Estimates, from a fitted model

For each compound: ML-estimated refractive index; ML-estimated band gap [electron volts]; ML-estimated melting point [K]; ML-estimated characteristic Debye temperature [K]; ML-estimated room-temperature thermal conductivity [W/(m K)]
Sm2Sc0.04Mn0.98Al0.0075Ga0.0025Sn0.97O6 | 2.05 2.78 1938 422 2.71
F2 | 1.41 6.13 78.0 157 2.33
rhombohedral K3Ag0.5Na0.5FeCl6 (R-3c) | 1.63 2.99 749 219 0.84
Fe2Si3Sn4TeO15 | 1.90 2.32 1470 396 2.71
Tb2(GeN2)3 | 2.37 3.14 1822 485 7.4
InBiTeCl4 | 2.29 2.27 650 148 0.463
RuS1.8525Se0.0975 | 3.76 1.35 1828 529 14.6
NiIF | 2.12 2.71 1105 197 3.61